Approximate values from a learned model for known or invented materials (not calculations):

ML-r2SCAN+rVV10 with HSE06 band edges run on CoSi2(110)/MoSe2 monolayer contact (remark: this method failed a lab check) finished: Ec − EF at the interface = 0.7 eV